Rough figures, taken from calculations and perturbed at random

approximate HSE06 predicts that substitutional fluorine on the oxygen sublattice next to nitrogen on the oxygen site in bixbyite In2O3 (Ia-3) (remark: F_O–N_O(+5) may not be converged) has a pair binding energy at total charge +5 of -1.01 eV.